Estimates for ideal, clean interfaces

the InSb (111)A [F-43m]/PbBr2 (001) [Pnma] interface was studied in ML-predicted r2SCAN+rVV10, where its ideal work of separation equals 0.36 J/m².
Fd-3m Ti2C(110) on Pm-3m LuPd(100) was studied in ML-predicted r2SCAN+rVV10, where its ideal work of separation equals 3.48 J/m².
Within ML-predicted r2SCAN+rVV10, the corundum-structured In2O3 (11−20)/Cu (111) interface (remark: this method failed a lab check: a work of adhesion's change between two substrates) is found to have an ideal work of separation of 1.5 J/m².
Within ML-predicted r2SCAN+rVV10, F-43m BeS(100) on R-3c ScBO3(10-14) is found to have an ideal work of separation of 1.09 J/m².
the NbIr3 (110) [Pm-3m]/CaSnO3 (01-12) [R-3] interface was studied in ML-predicted r2SCAN+rVV10 (remark: this method failed a lab check: work of separation), where its ideal work of separation equals 2.45 J/m².
the BeAl2O4 (101) [Pnma]/ZnO (11-20) [P6_3mc] interface was studied in ML-predicted r2SCAN+rVV10, where its ideal work of separation equals 1.62 J/m².
the NbAu2 (11-20) [P6/mmm]/ScGe2 (010) [Cmcm] interface was studied in ML-predicted r2SCAN+rVV10, where its ideal work of separation equals 3.25 J/m².
Within ML-predicted r2SCAN+rVV10, Pnma IrGe(001) on Pbca PdSe2(001) (remark: this method failed a lab check: work of separation) is found to have an ideal work of separation of 1.19 J/m².
the ScSb (100) [Fm-3m]/LaMg3 (100) [Fm-3m] interface was studied in ML-predicted r2SCAN+rVV10, where its ideal work of separation equals 1.36 J/m².
the AlInP2 (100) [P-4m2] [zincblende (110)]/HgF2 (100) [Fm-3m] interface was studied in ML-predicted r2SCAN+rVV10, where its ideal work of separation equals 3.11 J/m².
the ThOTe (001) [P4/nmm]/GaGeTe (0001) [R-3m] interface was studied in ML-predicted r2SCAN+rVV10, where its ideal work of separation equals 0.22 J/m².
Re(0001) on WO2(111) (tugarinovite structure) was studied in ML-predicted r2SCAN+rVV10 (remark: this method has passed no lab check, and failed one on pairs that react), where its ideal work of separation equals 2.82 J/m².